Estimates for ideal, clean interfaces

When cubic Mo3Ge(110)/bcc Na(100) is calculated with ML-estimated r2SCAN+rVV10, the interface separation energy is 1.6 J/m2.

When Pm-3m RuAl(100) on Pm-3n V3Si(100) is calculated with ML-estimated r2SCAN+rVV10, the interface separation energy is 6.1 J/m2.

We ran ML-estimated r2SCAN+rVV10 on cubic Mg2Sn(110)/half-Heusler YPtSb(110) and found that its interface separation energy is 1.8 J/m2.

When hexagonal Pd2Ge(11-21)/hexagonal Hf(0001) is calculated with ML-estimated r2SCAN+rVV10, the interface separation energy is 3.9 J/m2.

When orthorhombic Ru2Si(010)/orthorhombic Ti9Se2(010) is calculated with ML-estimated r2SCAN+rVV10, the interface separation energy is 3.3 J/m2.

We ran ML-estimated r2SCAN+rVV10 on CsCl-type NdCd(110)/monoclinic LaTaO4(100) (remark: this method failed a lab check: work of separation) and found that its interface separation energy is 1.6 J/m2.

We ran ML-estimated r2SCAN+rVV10 on tetragonal NbAs(001)/α-V3S(110) and found that its interface separation energy is 4.1 J/m2.

When tetragonal FePd(001)/hexagonal Mg(0001) is calculated with ML-estimated r2SCAN+rVV10, the interface separation energy is 3 J/m2.

We ran ML-estimated r2SCAN+rVV10 on hexagonal YGa2(10-11)/hexagonal MoN(10-11) and found that its interface separation energy is 3.1 J/m2.

We ran ML-estimated r2SCAN+rVV10 on hexagonal InN(0001)B/cubic HfO2(111) and found that its interface separation energy is 2.5 J/m2.

We ran ML-estimated r2SCAN+rVV10 on Nb(110) on LaPO4(010) (monazite structure) (remark: this method failed a lab check: a work of adhesion's change between two substrates) and found that its work of interfacial separation per unit area is 0.9 J/m2.

We ran ML-estimated r2SCAN+rVV10 on Fm-3m Al(111) on P42/mnm MoO2(100) and found that its interface separation energy is 2.5 J/m2.

When tetragonal Ca2ZnN2(001)/cubic SrZrO3(100) is calculated with ML-estimated r2SCAN+rVV10, the interface separation energy is 1.6 J/m2.

When P4/mmm MnPd(001) on Fm-3m DyH2(110) is calculated with ML-estimated r2SCAN+rVV10, the interface separation energy is 2 J/m2.

We ran ML-estimated r2SCAN+rVV10 on cubic AuZn(111)/hexagonal Cr2AlC(0001) and found that its interface separation energy is 3.7 J/m2.

We ran ML-estimated r2SCAN+rVV10 on Fm-3m Pt(100) on Cmcm SnSe(010) (remark: this method failed a lab check: work of separation) and found that its interface separation energy is 2.1 J/m2.